Neural-network predictions for known or invented materials (not simulated directly):

At the ML-RPBE level, the (105) surface of Sc6Ru5As (space group Immm) shows an adsorption energy of O by RPBE of -2.05 eV.

According to ML-r2SCAN+rVV10, C₃H₁₁NO₇P₂Zn (space group P-1, no. 2) has a hole mass of 11.4 m_e.

At the ML-r²SCAN level, Li₂Mg₃Ti₃Fe₄Co₂Rh₆ (space group R-3m, no. 166) shows a shear modulus of 73 GPa.

According to ML-r²SCAN, a (0001) slab of Ta₅Au₆C₄ (space group P-3m1, no. 164) has a surface energy of 0.95 J/m2.

At the ML-HSE06 + spin-orbit coupling level, a Cd₀.₆₈₇₅Zn₀.₃₁₂₅Se/Zn₀.₅Hg₀.₅Te heterostructure, strained to GaSb (001) (remark: this method failed a lab check) shows a hole barrier from the first layer into the second of -1.01 eV.

According to ML-r²SCAN, Sc₂Zn₁₂Sn₃Au₈ (space group I4/m, no. 87) has a plasma energy in r2SCAN of 4.04 eV.

According to an ML model of an optimally tuned hybrid with spin-orbit coupling, Sr₃Ca₃P₃N (space group P2, no. 3) has an estimated band gap of 2.12 eV.

At the ML-r2SCAN+rVV10 level, Ca₂ZnSnP (space group Cmc2₁, no. 36) shows a bulk modulus of 49.1 GPa.

According to ML-HSE06, N_P in Ba₃Sn₂P₄ (space group P2₁/c, no. 14) (remark: further charges may be stable) has a transition level above valence band (+1/0) of 0.10 eV.

According to ML-r²SCAN, Cu₂MgSiSePo₃ (space group Cm, no. 8) has a static dielectric constant of 14.1.

According to ML-r2SCAN+rVV10, C16H12N4Te2 (space group P-1) has a hole mass of 3.3 m_e.

According to ML-r2SCAN+rVV10, Co(0001) deposited on Mo-terminated MoC(0001) (tungsten carbide type) (remark: this method failed a lab check) has a work of separation of 4.88 J/m².

According to ML-r2SCAN+rVV10, P212121 KAs(001) on P6/mmm AlB2(10-12), fit 4 (remark: this method failed a lab check) has a work of separation of 0.75 J/m².

At the ML-HSE06 level, K on Ba's site in Ba2CrS4 (space group P21/m) (remark: further charges may be stable) shows a transition level above valence band (0/-1) of 0.25 eV.

At the ML-r²SCAN level, SrIn₂TiO₆ (space group R3, no. 146) shows an electron effective mass of 0.47 m_e.

At the ML-r²SCAN level, a (113) slab of NdIrAu (space group Cmcm, no. 63) shows a surface energy of 1.22 J/m2.